Estimated by a model fitted to DFT

* ZrTe3(001)/Rb2Se(110) interface: ML-estimated r2SCAN+rVV10 (remark: this method failed a lab check: work of separation) work of separation 0.38 J/m²
* rhombohedral Al2O3(0001)/ZnGeO3(0001) interface: ML-estimated r2SCAN+rVV10 work of separation 2.14 J/m²